BaCN2 (Pnma) by ML-r²SCAN -> average LO phonon energy 38.4 meV
Cs7BiP8H14O32 (Cm) by ML-r²SCAN -> average LO phonon energy 38.3 meV
Ga$_{10}$PdBa$_{3}$O$_{20}$ (#12) by ML-r²SCAN -> average LO phonon energy 47.0 meV
Ga$_{5}$Er$_{3}$O$_{12}$ garnet by ML-r²SCAN -> average LO phonon energy 67.2 meV
InNa$_{3}$O$_{3}$ (#217) by ML-r²SCAN -> average LO phonon energy 54.0 meV
CuZn2InSe4 (I-42m) by ML-r²SCAN -> average LO phonon energy 27.4 meV
rubidium magnesium trifluoride (#221) by ML-r²SCAN -> average LO phonon energy 53.3 meV
PdAl$_{10}$Ba$_{3}$Se$_{5}$S$_{15}$ (#12) by ML-r²SCAN -> average LO phonon energy 21.5 meV
NaYSeO (#4) by ML-r²SCAN -> average LO phonon energy 40.1 meV
GdAc$_{3}$Sr$_{2}$O$_{8}$ (#227) by ML-r²SCAN -> average LO phonon energy 55.6 meV
AlGaCu$_{2}$Te$_{4}$ (#82) by ML-r²SCAN+rVV10 and r²SCAN -> average LO phonon energy 28.9 meV
Sr$_{2}$H$_{3}$I (#164) by ML-r²SCAN -> average LO phonon energy 70.7 meV